Estimates for ideal, clean interfaces

According to ML-estimated r2SCAN+rVV10, a film of ThTe(110) [Pm-3m] on BaO2(001) [I4/mmm] (remark: this method failed a lab check: work of separation) has a work of separation of 4.21 J/m².

At the ML-estimated r2SCAN+rVV10 level, Cmcm SrSn(001) on Cmcm ZrSi2(010) shows a work of separation of 1.64 J/m².

At the ML-estimated r2SCAN+rVV10 level, I41md NbP(001) on F-43m SiC(110) (remark: this method failed a lab check: work of separation) shows a work of separation of 3.85 J/m².

At the ML-estimated r2SCAN+rVV10 level, a film of Pd7Se2(001) [P21/c] on CaHCl(001) [P4/nmm] (remark: this method failed a lab check: work of separation) shows a work of separation of 0.46 J/m².

According to ML-estimated r2SCAN+rVV10, a film of Bi2Al4O9(001) [Pbam] on KrF2(101) [I4/mmm] has a work of separation of 0.24 J/m².

At the ML-estimated r2SCAN+rVV10 level, a film of Fe3O4(100) [Fd-3m] on Hf3Te2(001) [I4/mmm] shows a work of separation of 0.58 J/m².

According to ML-estimated r2SCAN+rVV10, a film of MnBi(10-10) [P63/mmc] on NbN(100) [Fm-3m] has a work of separation of 0.84 J/m².

At the ML-estimated r2SCAN+rVV10 level, P6/mmm NbB2(0001) on R-3c GaF3(01-12) (remark: this method failed a lab check: work of separation) shows a work of separation of 2.06 J/m².

At the ML-estimated r2SCAN+rVV10 level, a film of LaRu2(100) [Fd-3m] on Pb(100) [Fm-3m] shows a work of separation of 1.95 J/m².

According to ML-estimated r2SCAN+rVV10, a film of CoSi(110) [P213] on Na(110) [Im-3m] has a work of separation of 1.52 J/m².

At the ML-estimated r2SCAN+rVV10 level, a film of NbN(10-10) [P-6m2] on KSnAs(10-10) [P63mc] (remark: this method failed a lab check: work of separation) shows a work of separation of 1.05 J/m².

According to ML-estimated r2SCAN+rVV10, a film of VTc(111) [Pm-3m] on BaPdS2(110) [Cmcm] (remark: this method failed a lab check: work of separation) has a work of separation of 2.36 J/m².

According to ML-estimated r2SCAN+rVV10, a film of LiGa(111) [Fd-3m] on Nb3Ge(111) [Pm-3n] has a work of separation of 2.5 J/m².

At the ML-estimated r2SCAN+rVV10 level, C2/m Pt3Si(10-1) on R-3c LaAlO3(10-14) (remark: this method failed a lab check: work of separation) shows a work of separation of 1.93 J/m².

According to ML-estimated r2SCAN+rVV10, a film of NiB(010) [Cmcm] on HfPdSn(100) [F-43m] (remark: this method failed a lab check: work of separation) has a work of separation of 2.55 J/m².

At the ML-estimated r2SCAN+rVV10 level, Fm-3m ScAs(100) on P4/nmm LaOF(100) (remark: this method failed a lab check: work of separation) shows a work of separation of 1.18 J/m².